## amorphous (SiO2)0.592(Al2O3)0.261(Ta2O5)0.113(Y2O3)0.035
an ML model of a learned potential results
density (d): 3.44 g/cm³